Estimated by a model fitted to DFT

| Formula | Space group | Case | Method | Remark | Result |
|---|---|---|---|---|---|
| monoclinic HfO2 | No. 14 | pair made of Sc on the Hf site and Fe at an interstitial site | estimated HSE06 | - | pairing energy (neutral pair from neutral constituents, energy released on pairing) 3.58 eV |
| 4H-SiC | P63mc | Si on C's site next to a vacancy of C | surrogate HSE06 | - | pairing energy (Si_C× + V_C′′ -> (Si_C–V_C)′′, energy released on pairing) 1.37 eV |
| θ-Al2O3 | - | pair made of F on the O site and In on the Al site | surrogate HSE06 | shallow levels aren't counted | charge-state transition level (−/+) referenced to the VBM 5.37 eV |